Estimates for ideal, clean interfaces

We ran ML-estimated r2SCAN+rVV10 on hexagonal ScB₂(101̄1)/cubic VN(100) and found that its work of separation is 2.59 J/m².